# Approximate values from a learned model for real and hypothetical materials (not calculations)

Calculations on fluorine incorporated on the oxygen sublattice (F_O) in Ga4SnO7 (Pmn21, #31) (under the most favorable growth conditions for the defect) with ML-r²SCAN with HSE06 band edges (remark: further charges may be stable) yield a formation energy for E_F in the middle of the band gap of 0.17 eV. Calculations on amorphous As14La7Si79 with ML-r²SCAN+rVV10 (remark: a learned potential made the glass) yield a formation energy relative to the pure elements of 0.03 eV per atom. With ML-r²SCAN+rVV10, we obtain for germanium monosulfide (P3m1, #156) a modulus of elasticity in shear of 18.5 GPa. Calculations on Li3PbB5O10 (P-1, #2) with ML-r²SCAN yield a bulk modulus of 47.6 GPa. With an ML model of the study of a defect (r²SCAN, against HSE06's band edges), we obtain for niobium incorporated on the titanium sublattice (Nb_Ti) in wurtzite-derived zinc titanium nitride (remark: further charges may be stable) a ΔE_f of the defect at midgap under optimal growth conditions for its formation of 0.34 eV. Calculations on titanium incorporated on the niobium sublattice (Ti_Nb) in Sr2NbN3 (C2/c, #15) with ML-DD-RSH-CAM (remark: further charges may be stable) yield a trap level E_t − E_v (0/−) of 1.08 eV. Calculations on amorphous Sn42Al26In20Ti12 oxide with ML-r²SCAN (remark: a learned potential made the glass) yield a static relative permittivity of 14.4. Calculations on Ca4CoRe2O12 (R-3m, #166) with ML-r²SCAN+U and HSE06 yield a low-frequency dielectric constant of 26.0. Calculations on Fr2MnF4 (I4/mmm, #139) with ML-r²SCAN+U yield an electron effective mass of 0.40 m_e. Calculations on the Ni–Ta exchange defect in Ta3Ni (Pm-3n, #223) (charge: 0) with ML-r²SCAN yield an energy cost of swapping two nearby atoms of 0.98 eV. Calculations on migration of the aluminum interstitial in B7AlP8 (F-43m, #216) (ion charge: 3, path: the easiest) with ML-r²SCAN on a learned potential's paths yield a migration energy of 1.25 eV. Calculations on I41md NbP(101) on Fm-3m SrO(100) with ML-r²SCAN+rVV10 (remark: this method failed a lab check) yield a work of separation (WoS) of 1.10 J/m^2. With ML-r²SCAN, we obtain for amorphous Zr49Ta51 (remark: a learned potential made the glass) a dens. of 10.87 g cm⁻³. With ML-r²SCAN, we obtain for a film of crystalline AgCu on a-HfO2, with 7 O/nm² at the interface (remark: a learned potential made the glass; this method failed a lab check) a WF_eff of 5.99 eV. With ML-HSE, we obtain for Ca2Nb5O9Cl·H2O (P1, #1) an electronic dielectric constant of 5.89. Calculations on SrAs2Se4 (Fd-3m, #227) with ML-HSE yield a predicted electronic band gap of 1.56 eV. Calculations on CoMnB2O5 (P-1, #2) with ML-r²SCAN+U (remark: without LO-TO splitting) yield a maximum zone-center phonon frequency (no LO-TO splitting) of 1403 cm-1. Calculations on amorphous Sb20Si11Se53S16 with ML-r²SCAN+D3 (remark: a learned potential made the glass) yield a predicted E_gap (excl. tail states) of 1.68 eV. Calculations on the interface of KTaO3 with Ba0.5Pb0.5ZrO3 grown on SrZrO3(001) with an ML model of a dielectric-dependent hybrid+SOC (remark: this method failed a lab check) yield an electron barrier from the first layer into the second layer of 1.21 eV. With ML-r²SCAN, we obtain for the (101) face of ThTiO4 (I41/amd, #141) (from the bulk band edges) an IP of 5.59 eV. Calculations on amorphous Si76H24 at 2.284 g/cm³ with ML-r²SCAN+rVV10 (remark: a learned potential made the glass) yield a formation energy relative to the pure elements of 0.24 eV per atom. With ML-r²SCAN, we obtain for the (110) face of Mn4AlTe2 (I4/mcm, #140) a workfunction of 4.70 eV. With ML-r²SCAN, we obtain for AgSn on amorphous HfO2 with 7 O/nm² between them (remark: a learned potential made the glass; this method failed a lab check) a WF_eff of 5.07 eV. Calculations on the (110) face of Mg2CdF6 (P42/mnm, #136) with ML-r²SCAN+U yield an IP of 8.84 eV. With ML-r²SCAN, we obtain for Fe2Ni4H (Cmmm) a modulus of elasticity in shear of 89 GPa. Calculations on amorphous In55Sn20Ga18Zn7 oxide with ML-r²SCAN+rVV10 (remark: a learned potential made the glass) yield a formation energy relative to the pure elements of -1.80 eV per atom. Calculations on the (11-22) face of Nb5SbBi3 (P63/mcm, #193) with ML-r²SCAN yield a workfunction of 4.08 eV. With ML-r²SCAN, we obtain for Na2Li6PtO6 (R-3, #148) a modulus of elasticity in shear of 57 GPa. Calculations on a neutral carbon vacancy (V_C) in C11H13N5 (Amm2, #38) (C-rich conditions) with ML-r²SCAN+rVV10 yield an energy of formation of 0.15 eV. With ML-r²SCAN, quasi-harmonic to first order, we obtain for Fe6CoGe (P63/mcm, #193) a r²SCAN orientation-averaged coefficient of linear thermal expansion at 300 K of 12.8 10⁻⁶/K. With ML-r²SCAN+rVV10, we obtain for Ac2SnCl2 (P-3m1, #164) an electron effective mass of 0.37 m_e. With ML-r²SCAN, we obtain for the (110) surface of HgPb3 (Pm-3m) a workfunction of 3.89 eV.